Surrogate-model predictions

Cd (0001) on a C (111) (diamond structure) substrate; ML-predicted r2SCAN+rVV10 (remark: this method failed its lab check); ideal work of separation (W<sub>sep</sub>) 0.6 J/m2
Pd (111)/RbLuS<sub>2</sub> (0001) junction; ML-predicted r2SCAN+rVV10 (remark: this method failed a lab check: work of separation); separation work 0.5 J/m2
Pbcn MgNb2O6(010) on Fm-3m CaF2(111); ML-predicted r2SCAN+rVV10; separation work 0.8 J/m2
Pnma ZrPtGe(001) on P63/mmc Ru(10-10); ML-predicted r2SCAN+rVV10; separation work 4.1 J/m2
ThRh<sub>3</sub> (110)/Cr (100) junction; ML-predicted r2SCAN+rVV10; separation work 5 J/m2
Y<sub>2</sub>C<sub>3</sub> (110)/RbH (110) junction; ML-predicted r2SCAN+rVV10 (remark: this method failed a lab check: work of separation); separation work 1 J/m2
NiSi<sub>2</sub> (110)/LuIr<sub>2</sub> (100) junction; ML-predicted r2SCAN+rVV10; separation work 3.5 J/m2
Ti<sub>2</sub>GaC (0001)/Co<sub>2</sub>AlSi<sub>2</sub> (11-20) junction; ML-predicted r2SCAN+rVV10; separation work 4.5 J/m2
Fm-3m ErSb(100) on Pmn21 Cu2ZnSiS4(010); ML-predicted r2SCAN+rVV10 (remark: this method failed a lab check: work of separation); separation work 0.6 J/m2
P4/nmm TaMoN(001) on Pm-3m RbCaF3(110); ML-predicted r2SCAN+rVV10 (remark: this method failed a lab check: work of separation); separation work 0.9 J/m2
P4/nmm HfSiS(001) on I4/mmm Th2N2Te(102); ML-predicted r2SCAN+rVV10 (remark: this method failed a lab check: work of separation); separation work 0.5 J/m2
Ir<sub>2</sub>Si (100)/Co<sub>2</sub>FeSi (100) junction; ML-predicted r2SCAN+rVV10; separation work 5.1 J/m2
MgPd (100)/ThP (100) junction; ML-predicted r2SCAN+rVV10; separation work 2.5 J/m2
P63/mmc Ru(10-11) on Pm-3m HoTl(110); ML-predicted r2SCAN+rVV10; separation work 3.7 J/m2
Pm-3m Na3OCl(110) on R-3c LaAlO3(11-20); ML-predicted r2SCAN+rVV10; separation work 1 J/m2
Ti (10-11)/ZrNi<sub>3</sub> (10-10) junction; ML-predicted r2SCAN+rVV10; separation work 5 J/m2
CuAu<sub>3</sub> (100)/MgF<sub>2</sub> (100) junction; ML-predicted r2SCAN+rVV10 (remark: this method failed a lab check: work of separation); separation work 0.4 J/m2
Ca<sub>2</sub>Ta<sub>2</sub>O<sub>7</sub> (100)/SrWO<sub>4</sub> (112) junction; ML-predicted r2SCAN+rVV10; separation work 1.2 J/m2
rhombohedral RbLaS2(0001) on hexagonal SrAgP(0001); ML-predicted r2SCAN+rVV10; separation work 1.3 J/m2
Fm-3m HoS(100) on P63/mmc LaSeF(10-14); ML-predicted r2SCAN+rVV10 (remark: this method failed a lab check: work of separation); separation work 1.1 J/m2
NbAu<sub>2</sub> (10-10)/PtSn (10-11) junction; ML-predicted r2SCAN+rVV10; separation work 3.8 J/m2
LuRh<sub>2</sub> (110)/cubic ZnS (110) junction; ML-predicted r2SCAN+rVV10 (remark: this method failed a lab check: work of separation); separation work 1.8 J/m2
TaTe<sub>2</sub> (20-1)/Ta<sub>2</sub>N (10-10) junction; ML-predicted r2SCAN+rVV10; separation work 1.5 J/m2
Sr (001) on a Ni<sub>2</sub>B (101) (CuAl2 type) substrate; ML-predicted r2SCAN+rVV10 (remark: this method has passed no lab check, and failed one on pairs that react); ideal work of separation (W<sub>sep</sub>) 2.3 J/m2
Ba(110) on C-ended Ti3AlC(111) (antiperovskite structure); ML-predicted r2SCAN+rVV10 (remark: this method has passed no lab check, and failed one on pairs that react); ideal work of separation (W<sub>sep</sub>) 2.1 J/m2
Nb<sub>3</sub>B<sub>2</sub> (110)/AgInS<sub>2</sub> (101) junction; ML-predicted r2SCAN+rVV10 (remark: this method failed a lab check: work of separation); separation work 3 J/m2
TaSe<sub>3</sub> (001)/Mo<sub>3</sub>Te<sub>4</sub> (11-20) junction; ML-predicted r2SCAN+rVV10; separation work 0.4 J/m2
K<sub>3</sub>Sb (0001)/FeAs<sub>2</sub> (001) junction; ML-predicted r2SCAN+rVV10; separation work 0.8 J/m2
NbP (001)/LiCl (100) junction; ML-predicted r2SCAN+rVV10 (remark: this method failed a lab check: work of separation); separation work 0.8 J/m2
Cs<sub>2</sub>ZrCl<sub>6</sub> (110)/AlInAs<sub>2</sub> (112) [zincblende (110)] junction; ML-predicted r2SCAN+rVV10; separation work 0.2 J/m2
P63/mmc PdTe(10-10) on Fddd Ag2SO4(001); ML-predicted r2SCAN+rVV10 (remark: this method failed a lab check: work of separation); separation work 0.5 J/m2
ScB<sub>2</sub> (0001)/WTe<sub>2</sub> (001) junction; ML-predicted r2SCAN+rVV10; separation work 1.6 J/m2